{"formula": "NaCaHfScRe2N8", "sg": "P1", "xc": "ML-r²SCAN", "shear modulus [GPa]": 44.3}
{"formula": "LaPd2Mg", "sg": "Pnma", "case": "(101) facet", "xc": "ML-LDA", "work function [eV]": 3.12}
{"formula": "SnS3", "sg": "P21/m", "xc": "ML-optB86b-vdW", "predicted band gap [eV]": 0.00}
{"formula": "La3Si", "sg": "P4_2/n", "case": "(120) facet", "xc": "ML-RPBE", "adsorption energy of O by RPBE [eV]": -3.22}